ML-r2SCAN+rVV10 predicts that fcc In(110) covered by SrS(100) (remark: this method failed a lab check) has a work of interfacial separation of 0.5 J m-2. ML-r2SCAN with HSE06 band edges gives LaZn on InAlAs2(001) (remark: this method failed a lab check) an Ec − EF at the interface of 0.1 eV. ML-r2SCAN+rVV10 with HSE06 band edges predicts that monolayer WSi2N4 on ZrC(100) (remark: this method failed a lab check) has an Ec − EF at the interface of 0.7 eV. ML-r2SCANh gives orthorhombic Pb2Ba3O7 [Cmc21, orthorhombic] (remark: without LO-TO splitting) a highest-frequency Γ mode without LO–TO splitting of 603 cm⁻¹.